Properties predicted by machine learning for known or invented materials (not first-principles results)

Calculations on tetragonal Y₃Ru₂Au in P4/mmm, #123 with ML-r2SCAN meta-GGA yield a ρ(300 K) of 12 uOhm cm.